Calculated results with some random noise added

At the approximate HSE06 level, sulfur substituting for nitrogen in wurtzite AlN (remark: at or just beyond a band edge in HSE06) shows a 0/-1 transition level relative to the CBM (downward) of -0.35 eV.